Surrogate-model predictions

ML-predicted HSE06 run on aluminium nitride (AlN), As_N–Re_Al pair (remark: shallow levels aren't counted) finished: transition level above valence band (0/-1) = 4.52 eV